Compound	Space group	Case	Theory	Remark	Result
CaCd$_3$Sb$_8$	C222	-	ML-r2SCAN+rVV10	-	E$_{form}$ -0.17 eV atom⁻¹
Al(Mn) alloy at 750 K	-	-	ML-DFT-r2SCAN	-	intergranular segregation free energy -0.09 eV
Sc(VO)$_2$(PO$_4$)$_2$	P2$_1$/c	-	ML-DFT-HSE06	-	high-frequency dielectric constant ε$_∞$ 3.60
hexagonal MnAs(10$\bar{1}$0)/hexagonal CaAgAs(10$\bar{1}$0) contact, fit 2	-	-	ML-r2SCAN+rVV10 with HSE06 band edges	this method failed a lab check	n-type barrier height 0.16 eV
tetragonal Ba$_2$CaWO$_6$(001)/tetragonal InGaP$_2$(100) [zincblende (110)] stack	-	-	ML-r2SCAN+rVV10 with HSE06 band edges	-	VBO (Ba$_2$CaWO$_6$ relative to InGaP$_2$) -2.34 eV
Y$_2$Pd$_4$Zn$_3$Ni	P$\bar{4}$m2	-	ML-DFT-r2SCAN	-	plasma energy 3.83 eV
PdZn on AlGaN$_2$(0001)	-	-	ML-r2SCAN with HSE06 band edges	this method failed a lab check	n-type barrier height 1.94 eV
MgS–AlGaAs (37.5% Al) heterointerface grown on Ge(110)	-	-	ML-HSE06 + SOC	this method failed a lab check	VBO (MgS relative to Al$_{0.375}$Ga$_{0.625}$As) -2.40 eV
41.7HfO$_2$–39.3TeO$_2$–19Ta$_2$O$_5$ glass (mol%)	-	-	ML-r2SCAN with HSE06's shift	a learned potential made the glass; this method failed a lab check	estimated E$_g$ (Tauc) 4.18 eV
S$_{24}$Se$_{76}$ glass	-	-	an ML model of a learned potential	-	mass per unit volume 3.59 g/cc
Na2Mg2Te3	R-3m	-	ML-r2SCAN+rVV10	without LO-TO splitting	highest-frequency Γ mode without LO–TO splitting 277 cm⁻¹
amorphous Ge13Te87	-	-	ML-r2SCAN with HSE06's shift	a learned potential made the glass; this method failed a lab check	estimated E$_g$ (Tauc) 0.55 eV
amorphous Co83Si17 oxide	-	-	ML-r2SCAN+rVV10	a learned potential made the glass	modulus of elasticity 95 GPa
C$_{13}$H$_{14}$ClN	P2$_1$	-	ML-r2SCAN+rVV10	-	E$_{form}$ -0.07 eV atom⁻¹
orthorhombic BiInO$_3$(010)/cubic CaSe(100) stack	-	-	ML-r2SCAN+rVV10 with HSE06 band edges	-	VBO (BiInO$_3$ relative to CaSe) -1.26 eV
CeAgN$_2$	P4/nmm	(0 0 1) facet	ML-RPBE	-	ΔE_CH$_3$* (RPBE) 0.84 eV